Estimated by a model fitted to DFT

ML-r²SCAN+rVV10 run on Co(0001) on Ti-ended Ti2SC(0001) (211 MAX structure) (remark: this method has passed no lab check, and failed one on pairs that react) finished: ideal work of separation = 4.69 J/m2
ML-r²SCAN+rVV10 run on cubic ZrIr3(110)/hexagonal BeO(10-10) interface (remark: this method failed a lab check: work of separation) finished: ideal work of separation = 1.18 J/m2
ML-r²SCAN+rVV10 run on D8m V5Si3(100)/cubic CaTe(100) interface (remark: this method failed a lab check: work of separation) finished: ideal work of separation = 1.55 J/m2
ML-r²SCAN+rVV10 run on P63/mmc PdTe(0001) on R3m InSe(0001) (remark: this method failed a lab check: work of separation) finished: ideal work of separation = 0.86 J/m2
ML-r²SCAN+rVV10 run on antifluorite Rh2P(110)/monoclinic Sr2B2O5(001) interface (remark: this method failed a lab check: work of separation) finished: ideal work of separation = 1.06 J/m2
ML-r²SCAN+rVV10 run on orthorhombic Ti3B4(001)/orthorhombic NiSi(011) interface finished: ideal work of separation = 3.54 J/m2
ML-r²SCAN+rVV10 run on AlB2-type YSi2(11-20)/trigonal MgBr2(0001) interface (remark: this method failed a lab check: work of separation) finished: ideal work of separation = 0.25 J/m2
ML-r²SCAN+rVV10 run on orthorhombic PtSi(100)/hcp Os(0001) interface finished: ideal work of separation = 4.06 J/m2
ML-r²SCAN+rVV10 run on γ′-Cu3Al(001)/tetragonal MoO2(101) interface finished: ideal work of separation = 2.08 J/m2
ML-r²SCAN+rVV10 run on C15 YRh2(111)/hexagonal InN(10-10) interface (remark: this method failed a lab check: work of separation) finished: ideal work of separation = 2.6 J/m2
ML-r²SCAN+rVV10 run on CsCl-type LiTl(100)/cubic RbBr(100) interface (remark: this method failed a lab check: work of separation) finished: ideal work of separation = 0.31 J/m2
ML-r²SCAN+rVV10 run on hexagonal Mg(0001)/tetragonal Hf2Si(101) interface finished: ideal work of separation = 2 J/m2